Estimated by a model fitted to DFT

With ML-estimated r2SCAN+rVV10, we obtain for hexagonal magnesium telluride (10-10) on tetragonal tellurium dioxide (100) a work of interfacial separation of 1 J m⁻².
With ML-estimated r2SCAN+rVV10, we obtain for Fmmm Rb2P3(111) on Cmc21 Cs2S3(110) a work of interfacial separation of 0.3 J m⁻².
With ML-estimated r2SCAN+rVV10, we obtain for cubic tantalum nitride (100) on chalcopyrite silver aluminum telluride (110) (remark: this method failed a lab check: work of separation) a work of interfacial separation of 1 J m⁻².
With ML-estimated r2SCAN+rVV10, we obtain for cubic gallium arsenide (111)B on tetragonal potassium tetrachloropalladate(II) (100) a work of interfacial separation of 0.2 J m⁻².
With ML-estimated r2SCAN+rVV10, we obtain for Pu2C3-type yttrium sesquicarbide (110) on cubic cadmium sulfide (110) (remark: this method failed a lab check: work of separation) a work of interfacial separation of 1.9 J m⁻².
With ML-estimated r2SCAN+rVV10, we obtain for L12 CuAu3(111) on cubic ruthenium aluminide (111) a work of interfacial separation of 3.3 J m⁻².
With ML-estimated r2SCAN+rVV10, we obtain for C15 ZrW2(110) on cubic rubidium chloride (110) (remark: this method failed a lab check: work of separation) a work of interfacial separation of 0.7 J m⁻².
Calculations on monoclinic zirconium trisulfide (001) on orthorhombic yttrium fluoride (010) with ML-estimated r2SCAN+rVV10 yield a work of interfacial separation of 0.3 J m⁻².
Calculations on hexagonal SrAg5(11-21) on cubic HoTl(110) with ML-estimated r2SCAN+rVV10 yield a work of interfacial separation of 1.8 J m⁻².
Calculations on P63/mmc Ti(10-11) on Fd-3m YIr2(100) with ML-estimated r2SCAN+rVV10 yield a work of interfacial separation of 4.9 J m⁻².
With ML-estimated r2SCAN+rVV10, we obtain for trigonal silver subfluoride (01-11) on rhombohedral thallium(I) oxide (0001) (remark: this method failed a lab check: work of separation) a work of interfacial separation of 0.7 J m⁻².
Calculations on R-3m Y2C(0001) on I4/mmm Gd2BiO2(101) with ML-estimated r2SCAN+rVV10 yield a work of interfacial separation of 2.2 J m⁻².
With ML-estimated r2SCAN+rVV10, we obtain for tetragonal tungsten disilicide (110) on cubic aluminum phosphide (100) (remark: this method failed a lab check: work of separation) a work of interfacial separation of 2 J m⁻².
Calculations on orthorhombic Cu2SnTe3(010) on cubic xenon(111) with ML-estimated r2SCAN+rVV10 (remark: this method failed a lab check: work of separation) yield a work of interfacial separation of 0.1 J m⁻².
Calculations on Im-3m Li(100) on P213 PtAl(111) with ML-estimated r2SCAN+rVV10 yield a work of interfacial separation of 2.8 J m⁻².
Calculations on hexagonal titanium diboride (10-11) on hexagonal chromium antimonide (10-10) with ML-estimated r2SCAN+rVV10 yield a work of interfacial separation of 2.5 J m⁻².
With ML-estimated r2SCAN+rVV10, we obtain for tetragonal Ba2ZnN2(001) on trigonal MgAl2C2(0001) a work of interfacial separation of 1.1 J m⁻².
With ML-estimated r2SCAN+rVV10, we obtain for Fd-3m LiZn(111) on Pmmn Cu3Al(100) a work of interfacial separation of 1.9 J m⁻².
Calculations on C40 niobium digermanide (0001) on trigonal CaMg2As2(0001) with ML-estimated r2SCAN+rVV10 (remark: this method failed a lab check: work of separation) yield a work of interfacial separation of 1.2 J m⁻².
With ML-estimated r2SCAN+rVV10, we obtain for P-3m1 TiTe2(0001) on Cmcm SrSn(001) a work of interfacial separation of 0.7 J m⁻².
Calculations on P-3m1 Sc2C(0001) on Pnma BaI2(001) with ML-estimated r2SCAN+rVV10 (remark: this method failed a lab check: work of separation) yield a work of interfacial separation of 0.8 J m⁻².
With ML-estimated r2SCAN+rVV10, we obtain for zirconium(0001)/sodium fluoride (110) (rock salt type) (remark: this method failed a lab check: a work of adhesion's change between two substrates) a work of separation (WoS) of 1 J m⁻².
With ML-estimated r2SCAN+rVV10, we obtain for Pnma CaZrO3(100) on Fm-3m MnSe(100) a work of interfacial separation of 1.1 J m⁻².
Calculations on I-42d MgGeP2(001) on Pm-3m BaZrO3(110) with ML-estimated r2SCAN+rVV10 yield a work of interfacial separation of 1.5 J m⁻².